Estimates, from a fitted model

Columns: ML-estimated band gap [electron volts]; ML-estimated polycrystalline bulk modulus [GPa]; ML-estimated Debye temperature [K]
In2AgSe3Cl: 1.71 28.8 156
AgGa0.15Bi0.85S2: 1.07 51 180
Ba₂HfS₃.₉Te₀.₁: 1.64 61 255
PdHgSeCl: 1.85 33.6 140
In0.38Ga0.62As0.2P0.8: 1.88 77 349
cesium terbium sulfide Cs₂Tb₄S₇: 2.81 47.5 239
rubidium bismuth chloride Rb₃Bi₂Cl₉: 3.02 15.3 157
aluminum cobalt oxide Al₂Co₃O₆ (space group No. 58): 3.37 185 615
silver indium selenide Ag₇In₃Se₈: 1.05 39.4 154
Na₂S₀.₀₆Te₀.₉₄: 2.26 21.6 219
Nd₁.₄La₀.₆MnNiO₆ (space group No. 14): 1.46 160 430
yttrium erbium chromium oxide Y₂ErCrO₆: 3.19 174 501
Ca₀.₉₅Sr₀.₀₅Eu₂Cu₂O₆: 1.85 132 395
FePSe: 0.29 130 583
ReH8Cl6N2: 2.14 15.0 227
ScTa₂Fe₀.₀₄N₀.₉₆O₅: 2.35 216 474
C₇S₁.₄Se₀.₆N₂F₅: 3.05 10.0 195
GaSi₃AgTe₈: 0.96 29.7 177
PbIBr: 2.92 19.1 104
erbium holmium tungsten oxide ErHoW₂O₉: 3.99 144 361
Y₂.₈₅Gd₀.₁₅SbO₇: 4.86 163 519
NaSm(PTe₃)₂ (space group No. 14): 1.07 25.5 161
CuF₀.₁Br₁.₉: 1.62 13.6 143
K₂SrZnSi₂O₇: 5.67 69 418
Be₃.₉₈Zn₀.₀₂N₆O₁₉: 4.80 18.7 318
SnTe₀.₂₈Se₀.₇₂: 0.51 38.6 193
lithium magnesium aluminum sulfide LiMg₂AlS₄: 4.73 54 389
Si₀.₉₃Ga₀.₀₇: 0.99 89 555
Rb4In3BiSe7: 1.87 21.4 152
Co₀.₈Cu₀.₂O₂.₉₆₈Tb: 1.19 191 444
Ba₄Cr₀.₁Ga₀.₉AgSe₆: 1.90 42.8 197
BeMnN₃Na₃: 1.13 60 453